formula & space group & method & result \\
\hline
hexagonal MgKAs & P6_3/mmc, no. 194 & ML-r2SCAN and r2SCAN+rVV10 & electronic contribution to the dielectric constant 6.24 \\
monoclinic Mo32O47 & C2, no. 5 & ML-HSE06, on the structure from r2SCAN & high-frequency dielectric constant (HSE06) 7.10 \\
orthorhombic ordered HgBeSe1.5S0.5 & Pmn2_1, no. 31 & ML-r²SCAN & clamped-ion permittivity ε∞ computed with the r2SCAN functional 7.52 \\
orthorhombic HgZnAsO5H & Pnma, no. 62 & ML-HSE06 & electronic contribution to the dielectric constant 3.47 \\
orthorhombic BeMg2S3 & Imm2, no. 44 & ML-r²SCAN & clamped-ion permittivity ε∞ computed with the r2SCAN functional 4.14 \\
KLiMo2O4 & C2/m & ML-PBEsol+U & electronic contribution to the dielectric constant 4.91 \\
trigonal ordered CsSTe3 & P-3m1, no. 164 & ML-HSE06 & electronic contribution to the dielectric constant 11.3 \\
CsGdW2O8 & C2/c & ML-HSE06, on the structure from r2SCAN+U & electronic contribution to the dielectric constant 3.92 \\